Learned estimates of DFT results for materials that may not exist

R-3m Ca2AsI(10-14) on Fm-3m KBr(100) by ML-r2SCAN+rVV10 with HSE06 band edges -> hole barrier from Ca₂AsI into KBr 3.2 eV
Ru₄Te₃B₂ (space group #115) by ML-r2SCAN meta-GGA (remark: without LO-TO splitting) -> highest optical phonon frequency at Γ 683 cm^-1
calcium silicofluoride (space group #163), neutral F monovacancy (VF), μ_F at the F-rich limit by ML-r2SCAN meta-GGA -> E_f 6.7 eV
Be₂HgZn₂Se₅ (beryllium mercury zinc selenide) (space group #5), temperature: 300 by ML-r2SCAN meta-GGA -> r2SCAN-BTE orientationally averaged lattice thermal conductivity at room temperature in the isotopically pure limit 4 W/m-K